These calculated values have been blurred a little, so none is exact

m-hafnia, N_O-S_O pair by approximate DFT-HSE06 (remark: N_O–S_O(+7) has rearranged away from the named sites; N_O–S_O(+7) may not be converged; the host may rearrange around N_O(+3); a level of N_O–S_O may be missing) → binding energy (positive if they attract) (N_O(+3) + S_O(+4) → N_O–S_O(+7)) 1.33 eV
C (Fd-3m), Be on C's site next to Ge on C's site by approximate DFT-HSE06 → binding energy (positive if they attract) (Fermi level at mid-gap) 1.35 eV
tetragonal hafnium orthosilicate (I41/amd, tetragonal), F_O-Si_Hf pair by approximate DFT-HSE06 → transition level above valence band (+2/+1) 0.51 eV
magnesia, Vac_Mg-Vac_O pair by approximate DFT-HSE06 → binding energy (positive if they attract) (Fermi level at mid-gap) 1.93 eV
anatase titania (I41/amd, tetragonal), Mg_Ti-H_i pair by approximate DFT-HSE06 → binding energy (positive if they attract) (Fermi level at mid-gap) 0.23 eV
4H-SiC (P63mc), C on Si's site next to interstitial C by approximate DFT-HSE06 → binding energy (positive if they attract) (C_Si(0) + C_i(+2) → C_Si–C_i(+2)) 3.98 eV
monoclinic IGZO (P2/m, monoclinic), Zn_Ga-Zn_Ga pair, chemically ordered alloy by approximate DFT-HSE06 → binding energy (positive if they attract) (Fermi level at mid-gap) -0.56 eV
wurtzite GaN (P63mc), As on N's site next to Be on Ga's site by approximate DFT-HSE06 (remark: As_N–Be_Ga(+4) can rearrange into a lower defect; As_N–Be_Ga(+4) has rearranged away from the named sites; As_N–Be_Ga(+4) may not be converged; As_N–Be_Ga can rearrange into a lower defect) → binding energy (positive if they attract) (As_N(+1) + Be_Ga(0) + 3 h⁺ → As_N–Be_Ga(+4)) 2.51 eV
indium(III) phosphide, C_P-Vac_In pair by approximate DFT-HSE06 (remark: C_P–v_In(+1) can rearrange into a lower defect; C_P–v_In(0) can rearrange into a lower defect; C_P–v_In can rearrange into a lower defect) → transition level above valence band (+1/0) 0.27 eV
germanium, In_Ge-In_Ge pair by approximate DFT-HSE06 → binding energy (positive if they attract) (In_Ge(-1) + In_Ge(-1) + 2 h⁺ → In_Ge–In_Ge(0)) 0.11 eV
β-silicon nitride, diffusion of interstitial Mn, +2 charge state, unpaired electrons: 5 by approximate DFT-r2SCAN → migration barrier (along [0 0 1]) 0.02 eV
2H-molybdenum disulphide (P63/mmc, hexagonal), Cl_S-Vac_Mo pair by approximate DFT-HSE06 (remark: Cl_S–v_Mo(-3) may not be converged) → transition level above valence band (-2/-3) 1.63 eV
monoclinic zirconium dioxide, diffusion of interstitial Ti, +2 charge state by approximate DFT-HSE06 (remark: If the spin changes on the way, to 2 unpaired electrons, the barrier in HSE06 could be as low as 2.35 eV) → migration barrier (along [1 0 1]) 2.21 eV
beta-gallium(III) oxide (C2/m, monoclinic), Fe_Ga-Li_Ga pair by approximate DFT-HSE06 → binding energy (positive if they attract) (Fe_Ga(+1) + Li_Ga(+1) → Fe_Ga–Li_Ga(+2)) 0.17 eV
silicon, Zn_Si-C_i pair by approximate DFT-HSE06 (remark: Zn_Si–C_i(0) can rearrange into a lower defect; Zn_Si–C_i(0) has rearranged away from the named sites; the host may rearrange around Zn_Si–C_i(0); Zn_Si–C_i can rearrange into a lower defect) → transition level above valence band (0/-1) 0.83 eV
cubic yttria, Ca_Y-Vac_Y pair by approximate DFT-HSE06 (remark: Ca_Y–v_Y(-4) may not be converged) → binding energy (positive if they attract) (Fermi level at mid-gap) -0.88 eV